Within ML-r²SCAN+rVV10 with HSE06 band edges, the 1T-TaSe$_{2}$–1L-α-In$_{2}$Se$_{3}$ (tetrahedral In down) interface (remark: this method failed a lab check) is found to have an electron barrier of 0.92 eV.